| Crystal | Symmetry | Theory | Result |
|---|---|---|---|
| lanthanum samarium tantalum oxide LaSmTa2O8 | C2, #5 | ML-r²SCAN | high-frequency relative permittivity 4.38 |
| FrWO3F | P1, #1 | ML-r²SCAN | r2SCAN electronic dielectric constant 3.13 |